In place of calculations or measurements, all entries below give a machine-learned model's estimate of what the named method would yield. Some random noise has been added.

Within the ML-predicted DFT (r2SCAN) approximation, the dopant segregation energy for a single tantalum interstitial at the interface of Si(001) with an overlayer of Y3Au2 (remark: an idealized interface) takes the value about -2.80 eV.
The ML-predicted DFT (r2SCAN) result for the segregation energy (minimum dopant energy over interface sites minus its energy within the semiconductor) of phosphorus substituting for Si at an interface site in the Rh/Si(111) stack (remark: an idealized interface) is -1.1 eV.
If you need the segregation energy (negative when the best interface site is more stable than a site inside the semiconductor) for interstitial copper at the Eu/Si(001) interface (remark: an idealized interface), ML-predicted DFT (r2SCAN) gives -3.64 eV.
When one nitrogen atom in place of a host Si atom at the interface of RhSi on SiGe(001) (remark: an idealized interface) is treated with ML-predicted DFT (r2SCAN), the best-site segregation energy is about -3.9 eV.
We report the ML-predicted DFT (r2SCAN) bulk-to-interface transfer energy (dopant energy at the best interface site minus that in the semiconductor) for the molybdenum interstitial at the junction of a-Hf0.7Ga0.3O1.85 and SiGe3(001) (remark: an idealized interface; a learned potential made the glass) as -0.4 eV.
Question: For the lithium interstitial at the junction of Hf5Ge3 and SiGe(001) (remark: an idealized interface), what is the dopant segregation energy (positive if the dopant prefers the semiconductor interior to every interface site) in ML-predicted DFT (r2SCAN)? Answer: about -1.0 eV.
Our ML-predicted DFT (r2SCAN) estimate of the dopant segregation energy (positive if the dopant prefers the semiconductor interior to every interface site) for nitrogen on the Si sublattice at the interface of SiGe(110) with an overlayer of ErZn12 (remark: an idealized interface) is about -2.0 eV.
Next is a single scandium interstitial at the interface between Nb3In and Si(111) (remark: an idealized interface), where ML-predicted DFT (r2SCAN) puts the dopant segregation energy (positive if the dopant prefers the semiconductor interior to every interface site) at -2.71 eV.
As for an interface between ScCu and Si(001) containing aluminum at an interstitial site (remark: an idealized interface), the segregation energy per dopant atom with ML-predicted DFT (r2SCAN) comes out at about -2.2 eV.
